| Formula | Space group | Theory | Predicted smallest direct gap [eV] |
|---|---|---|---|
| ThRb2Ge3F18 | P-1 | ML-HSE | 8.4 |
| C6H8I4N4Pb | C2/c | ML-r2SCAN+rVV10 | 2.1 |
| Ge3TeS5 | C2/m | ML-HSE | 2.1 |
| BaPd2SnSe6 | P1 | ML-r²SCAN | 0.9 |
| K8GaAl4HSi6BO26F | P1 | ML-HSE | 5.6 |
| YWBiO6 | P2/c | ML-HSE | 3.6 |
| Na9Ca2Ti3Zn6Cr9S32 | Cmm2 | ML-r2SCANh | 1.7 |
| Li2Ca2MgSn2Te6 | R-3m | ML-r²SCAN | 1.4 |
| ordered Cd0.25Zn0.75AlGeN3 | P1 | ML-r²SCAN | 2.7 |
| CaNiN4O12 | C2/c | ML-r2SCAN+U | 3.7 |
| KNaCeCl6 | P-31c | ML-HSE | 3.3 |
| C21H12F3TeO3 | P-1 | ML-r2SCAN+rVV10 | 1.6 |
| FeHBrF | Pm | ML-r2SCAN+rVV10 | 1.2 |
| Li2HfWO6 | R3 | ML-r2SCAN+U+rVV10 | 3.8 |
| RbBiW2O8 | P2_1/c | ML-r²SCAN | 3.4 |
| RaCs2GeTe4 | I-42m | ML-r²SCAN | 1.2 |
| Ba2MgOF6 | Cc | ML-HSE | 5.0 |
| K5SnTaSb4 | Cc | ML-r2SCAN+rVV10 | 1.2 |
| Cs5CaBiIrO4 | P2_12_12_1 | ML-r²SCAN | 0.6 |
| As3O7F | Cmmm | ML-r2SCAN+rVV10 | 1.0 |
| ordered MgTe0.25Se0.75 | R3m | ML-r²SCAN | 2.1 |
| NaGaTe2 | Pna2_1 | ML-HSE | 2.4 |
| AgRhGeO4 | Imma | ML-HSE | 2.6 |
| Cs3LuV2O8 | P-3m1 | ML-r²SCAN | 3.9 |
| CuZn2AlSe4 | I-42m | ML-r2SCAN+rVV10 | 1.5 |
| RbLuZnS3 | Cmcm | ML-HSE | 3.8 |
| C11H16Cl2N2OPd | C2 | ML-HSE | 3.9 |
| Ca2Ir3O8 | C2/m | ML-r²SCAN | 0.2 |
| Fe4CoO7 | C2/m | ML-r²SCAN | 0.8 |
| ZrTi2GaFeO7 | P-1 | ML-r2SCAN+U | 1.1 |
| LiCaGdF6 | P3 | ML-HSE | 9.2 |
| Na2CdHBr5 | Cmc2_1 | ML-r2SCAN+rVV10 | 3.4 |